Machine-learning estimates, not calculations

Q: What does surrogate r2SCAN+rVV10 give for molybdenum(111) (Im$\bar{3}$m)/boron arsenide (111)B (F$\bar{4}$3m) (remark: this method failed a lab check: work of separation)?
A: The interface separation energy is 3.62 J/m2.